Estimates for ideal, clean interfaces

Task: estimate the ML-estimated r2SCAN+rVV10 result for Y₃Ge₄(001)/LaRhO₃(100) (remark: this method failed a lab check: work of separation).
Answer: work of separation 3.2 J m⁻²

Q: What does ML-estimated r2SCAN+rVV10 give for LaTe(100)/MoP(101̄1)?
A: The work of separation is 2 J m⁻².

Q: What does ML-estimated r2SCAN+rVV10 give for V₂AlC(0001)/Mn₅Ge₃(101̄0)?
A: The work of separation is 4.1 J m⁻².

Task: estimate the ML-estimated r2SCAN+rVV10 result for Au(100)/Pt(111).
Answer: work of separation 3.1 J m⁻²

Task: estimate the ML-estimated r2SCAN+rVV10 result for FeSi(110)/MnO₂(110).
Answer: work of separation 2.2 J m⁻²

Task: estimate the ML-estimated r2SCAN+rVV10 result for Nb₃Au(100)/NiSi₂(110).
Answer: work of separation 3.4 J m⁻²

Task: estimate the ML-estimated r2SCAN+rVV10 result for trigonal GeO₂(101̄0)/SrCu₂O₂(100).
Answer: work of separation 1.5 J m⁻²

Task: estimate the ML-estimated r2SCAN+rVV10 result for I4/mmm WSi2(101) on Pna21 ZnGeN2(100) (remark: this method failed a lab check: work of separation).
Answer: work of separation 2.4 J m⁻²

Task: estimate the ML-estimated r2SCAN+rVV10 result for R-3c Zr3O(0001) on P63/mmc Re(0001).
Answer: work of separation 5 J m⁻²

Task: estimate the ML-estimated r2SCAN+rVV10 result for LaRu₂(100)/La₄Ti₃O₁₂(101̄4) (remark: this method failed a lab check: work of separation).
Answer: work of separation 1.9 J m⁻²

Task: estimate the ML-estimated r2SCAN+rVV10 result for Gd₂BiO₂(101)/GaGeTe(0001) (remark: this method failed a lab check: work of separation).
Answer: work of separation 0.7 J m⁻²

Q: What does ML-estimated r2SCAN+rVV10 give for CaCd₂Sb₂(101̄1)/TiO₂(100) (P4₂/mnm)?
A: The work of separation is 0.6 J m⁻².

Q: What does ML-estimated r2SCAN+rVV10 give for V₃Si(111)/ScPd₃(111)?
A: The work of separation is 3.6 J m⁻².

Task: estimate the ML-estimated r2SCAN+rVV10 result for TiGe₂(111)/Ti₆Ge₅(011).
Answer: work of separation 3.1 J m⁻²

Q: What does ML-estimated r2SCAN+rVV10 give for Th(100)/BaTiF₆(112̄0) (remark: this method failed a lab check: work of separation)?
A: The work of separation is 1 J m⁻².

Task: estimate the ML-estimated r2SCAN+rVV10 result for V₃B₄(001)/ScAl₃(111).
Answer: work of separation 3.8 J m⁻²

Task: estimate the ML-estimated r2SCAN+rVV10 result for TiGa₃(001)/Pt(100).
Answer: work of separation 4.8 J m⁻²

Q: What does ML-estimated r2SCAN+rVV10 give for Al(110)/TaSi₂(101̄1)?
A: The work of separation is 2.4 J m⁻².

Task: estimate the ML-estimated r2SCAN+rVV10 result for Ta₂N(0001)/Rb₂O(111) (remark: this method failed a lab check: work of separation).
Answer: work of separation 0.5 J m⁻²

Q: What does ML-estimated r2SCAN+rVV10 give for HgF₂(100)/KZnF₃(100)?
A: The work of separation is 1 J m⁻².

Q: What does ML-estimated r2SCAN+rVV10 give for TaSi₂(101̄0)/GaP(110) (remark: this method failed a lab check: work of separation)?
A: The work of separation is 2 J m⁻².

Q: What does ML-estimated r2SCAN+rVV10 give for cubic ZrO₂(111)/Bi₂O₂Te(101)?
A: The work of separation is 0.4 J m⁻².

Q: What does ML-estimated r2SCAN+rVV10 give for P4/nmm ThOS(001) on Pnma CaZrO3(010)?
A: The work of separation is 1 J m⁻².

Task: estimate the ML-estimated r2SCAN+rVV10 result for C2/m TaAs2(10-1) on P63/mmc Pt2Si3(0001).
Answer: work of separation 1.6 J m⁻²

Task: estimate the ML-estimated r2SCAN+rVV10 result for MoN(101̄0)/YP(100).
Answer: work of separation 1.6 J m⁻²

Q: What does ML-estimated r2SCAN+rVV10 give for Sn(100)/OsSb₂(110) (remark: this method failed a lab check: work of separation)?
A: The work of separation is 0.9 J m⁻².

Task: estimate the ML-estimated r2SCAN+rVV10 result for YIr₂(100)/fcc Co(111).
Answer: work of separation 3.6 J m⁻²

Task: estimate the ML-estimated r2SCAN+rVV10 result for Zr₃Al₃C₅(0001)/CuS₂(110).
Answer: work of separation 2.3 J m⁻²

Q: What does ML-estimated r2SCAN+rVV10 give for Nb(110)/TaC(100)?
A: The work of separation is 3.8 J m⁻².

Q: What does ML-estimated r2SCAN+rVV10 give for Fm-3m Cu(111) on Fm-3m Mg2Si(111) (remark: this method failed a lab check: work of separation)?
A: The work of separation is 1.7 J m⁻².

Task: estimate the ML-estimated r2SCAN+rVV10 result for Fm-3m Cs2ZrCl6(100) on Fm-3m Rb2PtCl6(100).
Answer: work of separation 0.3 J m⁻²

Task: estimate the ML-estimated r2SCAN+rVV10 result for Nb₃Pt(110)/HfB₂(101̄1).
Answer: work of separation 4.5 J m⁻²